Estimates for ideal, clean interfaces

| Compound | Theory | Remark | Work of separation [J/m²] |
|---|---|---|---|
| film of Ni₂In₃(01-11) on Ni₃P(110) | ML-estimated r2SCAN+rVV10 | - | 2.66 |
| film of GaP(110) on Si₂N₂O(110) | ML-estimated r2SCAN+rVV10 | - | 1 |
| film of BaTiF₆(01-12) on BeSe(100) | ML-estimated r2SCAN+rVV10 | - | 0.8 |
| film of Ag(001) on RhSi(110) | ML-estimated r2SCAN+rVV10 | this method has passed no lab check, and failed one on pairs that react | 2.14 |
| film of Pd₂Si(0001) on LaTe(100) | ML-estimated r2SCAN+rVV10 | - | 1.84 |
| P63/mcm Zr5Al3C(10-11) on P4mm PbTiO3(210) | ML-estimated r2SCAN+rVV10 | this method failed a lab check: work of separation | 2.57 |
| Ru(0001) on Ti-ended Ti5Si3(0001) (Mn5Si3 structure) | ML-estimated r2SCAN+rVV10 | this method has passed no lab check, and failed one on pairs that react | 4.82 |
| film of Ti(0001) on ThO₂(111) | ML-estimated r2SCAN+rVV10 | this method failed a lab check: a work of adhesion's change between two substrates | 1.86 |
| film of W(110) on NaCl(110) | ML-estimated r2SCAN+rVV10 | this method failed a lab check: a work of adhesion's change between two substrates | 0.64 |
| film of Zr₂Ni(110) on SrTiN₂(001) | ML-estimated r2SCAN+rVV10 | this method failed a lab check: work of separation | 1.74 |
| film of NiGe(001) on BaCO₃(101) | ML-estimated r2SCAN+rVV10 | this method failed a lab check: work of separation | 0.51 |
| film of MoSi₂(001) on NbRh₃(100) | ML-estimated r2SCAN+rVV10 | - | 5 |
| film of Si₃Ge(112) [diamond structure (110)] on Bi₂Al₄O₉(100) | ML-estimated r2SCAN+rVV10 | - | 1.03 |
| film of hexagonal NbN(10-10) on Nb₆C₅(11-1) | ML-estimated r2SCAN+rVV10 | - | 2.59 |
| film of Ti₅Al₂C₃(0001) on TiB₂(10-12) | ML-estimated r2SCAN+rVV10 | - | 4.71 |
| film of TiO₂(110) [P4₂/mnm] on cubic SrZrO₃(110) | ML-estimated r2SCAN+rVV10 | - | 1.1 |
| film of Bi₂Ir₂O₇(100) on ZnSiN₂(010) | ML-estimated r2SCAN+rVV10 | this method failed a lab check: work of separation | 2.07 |
| Fd-3m HfMo2(110) on P4/mmm MnAl(201) | ML-estimated r2SCAN+rVV10 | - | 4.38 |
| Fm-3m TaN(100) on Cmcm ZrSi(111) | ML-estimated r2SCAN+rVV10 | - | 2.59 |
| film of Mo₃Ga(100) on TaN(11-20) [P-6m2] | ML-estimated r2SCAN+rVV10 | - | 4.96 |
| film of Ca(001) on Ta-terminated Ta₂B(001) | ML-estimated r2SCAN+rVV10 | this method has passed no lab check, and failed one on pairs that react | 2.05 |
| film of TaB₂(10-12) on NdTe(100) | ML-estimated r2SCAN+rVV10 | - | 2.17 |
| film of BaTe₂(100) on Sr₃As₄(010) | ML-estimated r2SCAN+rVV10 | - | 0.75 |
| film of TiSi₂(001) [Cmcm] on V₃B₂(201) | ML-estimated r2SCAN+rVV10 | - | 3.87 |